Estimated by a model fitted to DFT

Crystal & Theory & Remark & Work of separation [J/m²] \\
\hline
Sn (110)/Mo₂N (001) & ML-predicted r2SCAN+rVV10 & - & 2.33 \\
ZrMo₂ (110)/KF (100) & ML-predicted r2SCAN+rVV10 & this method failed a lab check: work of separation & 0.68 \\
SnS₂ (0001)/InSb (110) & ML-predicted r2SCAN+rVV10 & - & 0.21 \\
Pm-3m YbPd(110) on Pm-3m ScRh3(111) & ML-predicted r2SCAN+rVV10 & - & 2.92 \\